Surrogate-model predictions

surrogate r2SCAN+rVV10 run on C40 TaGe2(10-10) grown on rhombohedral AlF3(11-20) (remark: this method failed a lab check: work of separation) finished: work of separation = 0.94 J/m²